Machine-learning estimates for real and hypothetical materials (not calculations).

With ML-HSE06+SOC, we obtain for the Ge0.5Si0.5–Ge0.75Si0.25 heterointerface, strained to Si0.75Ge0.25 (001) (remark: this method failed a lab check) an E_v(Si0.5Ge0.5) - E_v(Si0.25Ge0.75) of -0.27 eV.
Calculations on AlAs0.375P0.625/Al0.0625Ga0.9375As0.75P0.25 on AlP(001) with ML-HSE06+SOC (remark: this method failed a lab check) yield an E_v(AlAs0.375P0.625) - E_v(Al0.0625Ga0.9375As0.75P0.25) of -0.81 eV.
With ML-HSE06+SOC, we obtain for GaAs/In0.5Al0.5P on AlAs0.75P0.25(001) (remark: this method failed a lab check) an E_v(GaAs) - E_v(In0.5Al0.5P) of 0.78 eV.
Calculations on the Al0.375In0.625P–In0.5625Ga0.4375As0.8125P0.1875 heterointerface, strained to In0.375Ga0.625As (001) with ML-HSE06+SOC (remark: this method failed a lab check) yield an E_v(In0.625Al0.375P) - E_v(In0.5625Ga0.4375As0.8125P0.1875) of -0.53 eV.
Calculations on the Ga0.25In0.75P–Al0.0625In0.9375P heterointerface, strained to InP (001) with ML-HSE06+SOC (remark: this method failed a lab check) yield an E_v(In0.75Ga0.25P) - E_v(In0.9375Al0.0625P) of 0.11 eV.
With ML-HSE06+SOC, we obtain for the Ga0.8125Al0.1875N–In0.125Al0.5Ga0.375N heterointerface, strained to AlN (0001) (remark: this method failed a lab check) an E_v(Al0.1875Ga0.8125N) - E_v(In0.125Al0.5Ga0.375N) of 0.00 eV.
Calculations on In0.375Al0.625Sb/In0.5Al0.5As0.625Sb0.375 on Al0.8125Ga0.1875Sb(001) with ML-HSE06+SOC (remark: this method failed a lab check) yield an E_v(In0.375Al0.625Sb) - E_v(In0.5Al0.5As0.625Sb0.375) of 0.31 eV.
Calculations on the In0.5625Al0.0625Ga0.375As–CdTe0.25S0.75 heterointerface, strained to In0.9375Ga0.0625P (110) with ML-HSE06+SOC (remark: this method failed a lab check) yield an E_v(In0.5625Al0.0625Ga0.375As) - E_v(CdS0.75Te0.25) of 0.64 eV.
With ML-HSE06+SOC, we obtain for the Cd0.6875Zn0.3125Se–Cd0.875Zn0.125Se heterointerface, strained to InP (001) (remark: this method failed a lab check) an E_v(Zn0.3125Cd0.6875Se) - E_v(Zn0.125Cd0.875Se) of -0.03 eV.
With ML-HSE06+SOC, we obtain for the Ga0.9375Al0.0625N–Zn0.875Mg0.125O heterointerface, strained to GaN (0001) (remark: this method failed a lab check) an E_v(Al0.0625Ga0.9375N) - E_v(Mg0.125Zn0.875O) of -0.05 eV.
With ML-HSE06+SOC, we obtain for AlAs0.5P0.5/Al0.5Ga0.5P on GaP(001) (remark: this method failed a lab check) an E_v(AlAs0.5P0.5) - E_v(Al0.5Ga0.5P) of 0.11 eV.
With ML-HSE06+SOC, we obtain for In0.4375Ga0.5625As/GaAs0.4375P0.5625 on InP(001) (remark: this method failed a lab check) an E_v(In0.4375Ga0.5625As) - E_v(GaAs0.4375P0.5625) of -0.04 eV.
Calculations on Al0.625Ga0.375As0.5Sb0.5/ZnSe on GaAs(001) with ML-HSE06+SOC (remark: this method failed a lab check) yield an E_v(Al0.625Ga0.375As0.5Sb0.5) - E_v(ZnSe) of 1.39 eV.
Calculations on In0.125Ga0.875As/GaAs0.75Sb0.25 on Ge(110) with ML-HSE06+SOC (remark: this method failed a lab check) yield an E_v(In0.125Ga0.875As) - E_v(GaAs0.75Sb0.25) of -0.33 eV.
With ML-HSE06+SOC, we obtain for the Ge–Cd0.25Mg0.75S0.9375Te0.0625 heterointerface, strained to GaAs (001) (remark: this method failed a lab check) an E_v(Ge) - E_v(Cd0.25Mg0.75S0.9375Te0.0625) of 2.15 eV.
Calculations on the In0.3125Al0.6875As0.1875P0.8125–ZnTe0.25Se0.75 heterointerface, strained to GaAs (001) with ML-HSE06+SOC (remark: this method failed a lab check) yield an E_v(In0.3125Al0.6875As0.1875P0.8125) - E_v(ZnSe0.75Te0.25) of -0.21 eV.